ML estimates.

When Al(110) (Fm-3m) on a Rb2Te(110) (Fm-3m) substrate is calculated with ML-r²SCAN+rVV10 (remark: this method failed a lab check), the work of separation W_sep is 0.53 J/m².
We ran ML-HSE06 + SOC on Hg0.1875Cd0.8125Se0.125Te0.875/In0.1875Al0.25Ga0.5625Sb on MgTe(001) (remark: this method failed a lab check) and found that its valence band offset (Hg0.1875Cd0.8125Se0.125Te0.875 relative to In0.1875Al0.25Ga0.5625Sb) is -0.58 eV.
We ran an ML model of the study of a defect (r²SCAN, against HSE06's band edges, with one trapped carrier's self-interaction removed) on Al(Si) in cubic perovskite SrSiO3 (remark: further charges may be stable) and found that its defect formation enthalpy at mid-gap EF under the growth conditions most favourable to the defect is -1.69 eV.
We ran ML-HSE06 + SOC on GaAs/In0.375Ga0.625Sb on Al0.9375Ga0.0625P(110) (remark: this method failed a lab check) and found that its valence band offset (GaAs relative to In0.375Ga0.625Sb) is -1.30 eV.
When ML SnS2 supported on Ni(100) is calculated with ML-r²SCAN+rVV10 with HSE06 band edges (remark: this method failed a lab check), the φBn is 0.65 eV.
We ran ML-r2SCAN meta-GGA on NaLuZn2F8 (I422) and found that its average electron effective mass is 0.55 m_e.
We ran ML-GW (G0W0@r²SCAN) on SrZn15S16 (Pmn21) and found that its predicted Eg is 3.62 eV.
We ran ML-r²SCAN+rVV10 on ML HfSe2 supported on Ir(100) and found that its rigid work of separation is 1.54 J/m².